Surrogate-model predictions

We ran estimated r²SCAN+rVV10 on the I4/m Nb5Se4 (110)/R-3c AlF3 (10-14) interface (remark: this method failed a lab check: work of separation) and found that its work per unit area to separate the interface into two free surfaces is 0.56 J/m^2.

When Pm-3m LaSn3(111) on P-3m1 Mg3Sb2(0001) is calculated with estimated r²SCAN+rVV10 (remark: this method failed a lab check: work of separation), the work per unit area to separate the interface into two free surfaces is 0.92 J/m^2.

We ran estimated r²SCAN+rVV10 on the P-6m2 MoC (10-10)/Pm-3m ScPt3 (110) interface and found that its work per unit area to separate the interface into two free surfaces is 4.48 J/m^2.

When Fd-3m HfMo2(100) on P63/mmc MnAs(10-10) is calculated with estimated r²SCAN+rVV10, the work per unit area to separate the interface into two free surfaces is 3.12 J/m^2.

When the Cc Cu2SiSe3 (010)/Cmce BaSiN2 (010) interface is calculated with estimated r²SCAN+rVV10, the work per unit area to separate the interface into two free surfaces is 0.57 J/m^2.

When CuAu (101)/Si3N4 (0001) (α-silicon nitride structure) is calculated with estimated r²SCAN+rVV10 (remark: this method failed its lab check), the reversible work per unit area to separate the interface into two free surfaces is 1.17 J/m^2.

We ran estimated r²SCAN+rVV10 on Fm-3m NbN(100) on Pmmn Ag3Sn(001) and found that its work per unit area to separate the interface into two free surfaces is 1.29 J/m^2.

We ran estimated r²SCAN+rVV10 on the Pm-3m Ti3InN (110)/Pnma CaSnO3 (010) interface (remark: this method failed a lab check: work of separation) and found that its work per unit area to separate the interface into two free surfaces is 4.47 J/m^2.